# Predictions of a model fitted to DFT for real and hypothetical materials

With ML-r2SCAN+rVV10, we obtain for monolayer α-In2Se3 (tetrahedral In down) on Ni(100) a unrelaxed work of separation of 3.6 J/m².
Calculations on monolayer MoS2 on VN(100) with ML-r2SCAN+rVV10 yield a unrelaxed work of separation of 0.7 J/m².
With ML-r2SCAN+rVV10, we obtain for monolayer PdS2 on Ti(10-11) a unrelaxed work of separation of 7.4 J/m².
Calculations on single-layer PtTe2 supported on Sn (101) with ML-r2SCAN+rVV10 yield a unrelaxed work of separation of 0.5 J/m².
Calculations on single-layer SnS supported on TaC (100) with ML-r2SCAN+rVV10 yield a unrelaxed work of separation of 0.8 J/m².
Calculations on single-layer Bi2Te3 supported on Cd (10-10) with ML-r2SCAN+rVV10 yield a unrelaxed work of separation of 0.4 J/m².
Calculations on single-layer HfSe2 supported on RuO2 (110) with ML-r2SCAN+rVV10 yield a unrelaxed work of separation of 0.3 J/m².
With ML-r2SCAN+rVV10, we obtain for single-layer ZrSe3 supported on ZrN (100) a unrelaxed work of separation of 2.4 J/m².
With ML-r2SCAN+rVV10, we obtain for monolayer α-In2Se3 (tetrahedral In down) on Rh(110) a unrelaxed work of separation of 2.8 J/m².
Calculations on single-layer h-BN supported on NiAl (110) with ML-r2SCAN+rVV10 yield a unrelaxed work of separation of 0.3 J/m².
Calculations on single-layer phosphorene supported on Ga (010) with ML-r2SCAN+rVV10 yield a unrelaxed work of separation of 1.1 J/m².
Calculations on single-layer SnSe supported on Sb (01-12) with ML-r2SCAN+rVV10 yield a unrelaxed work of separation of 0.5 J/m².
Calculations on single-layer MoS2 supported on TiN (110) with ML-r2SCAN+rVV10 yield a unrelaxed work of separation of 1.3 J/m².
Calculations on monolayer BiOBr on Ru(0001) with ML-r2SCAN+rVV10 yield a unrelaxed work of separation of 0.6 J/m².
Calculations on single-layer BiOBr supported on HfSiS with ML-r2SCAN+rVV10 yield a unrelaxed work of separation of 0.2 J/m².
Calculations on single-layer TiS3 supported on Au (110) with ML-r2SCAN+rVV10 yield a unrelaxed work of separation of 0.8 J/m².